# Predictions of a model fitted to DFT

| formula | symmetry | theory | predicted smallest valence-to-conduction band separation at the same k-point [eV] |
|---|---|---|---|
| triclinic FKO12RbSb4Y | P-1 | ML-r2SCAN+rVV10 | 2.94 |